Machine-learning estimates, not calculations

P-3m1 Ni2In3 (10-10)/C2/m Ta2Te3 (20-1) interface by ML-predicted r2SCAN+rVV10 → interfacial work of separation 1 J m⁻²
Fm-3m Co2MnSi (110)/Pnma SrSnO3 (001) interface by ML-predicted r2SCAN+rVV10 (remark: this method failed a lab check: work of separation) → interfacial work of separation 2.05 J m⁻²
film of Cd (0001) on Sb2O3 (100) by ML-predicted r2SCAN+rVV10 (remark: this method failed a lab check: a work of adhesion's change between two substrates) → interfacial work of separation 0.19 J m⁻²
Pm-3m ErMg (100)/Fm-3m Pt (110) interface by ML-predicted r2SCAN+rVV10 → interfacial work of separation 5.49 J m⁻²